hexagonal AgTa3HoNaO8 in P6322
functional: ML-r2SCAN shifted to the HSE06 gap
η_max of an ideal 0.5 μm thick solar cell (direct transitions only): 18.2 %

K3PS4 in I-43m
functional: ML-r2SCAN+rVV10 shifted to the HSE06 gap
η_max of an ideal 0.5 μm thick solar cell (direct transitions only): 0.0 %

monoclinic BiSbCl6 in C2
functional: ML-r2SCAN+rVV10 shifted to the HSE06 gap
η_max of an ideal 0.5 μm thick solar cell (direct transitions only): 0.5 %

trigonal AuYP2Se6 in P-31c
functional: ML-r2SCAN+rVV10 shifted to the HSE06 gap
η_max of an ideal 0.5 μm thick solar cell (direct transitions only): 13.6 %

Th2SbSeN in I-4m2
functional: ML-r2SCAN shifted to the HSE06 gap
η_max of an ideal 0.5 μm thick solar cell (direct transitions only): 17.1 %

Cs6Na3Cr3CoH19 in Fmmm
functional: ML-r2SCAN shifted to the HSE06 gap
η_max of an ideal 0.5 μm thick solar cell (direct transitions only): 8.8 %

monoclinic actinium arsenide AcAs2 in Cc
functional: ML-r2SCAN shifted to the HSE06 gap
η_max of an ideal 0.5 μm thick solar cell (direct transitions only): 23.1 %

monoclinic cesium mercury aluminum telluride CsHgAlTe3 in P21/c
functional: ML-r2SCAN shifted to the HSE06 gap
η_max of an ideal 0.5 μm thick solar cell (direct transitions only): 15.2 %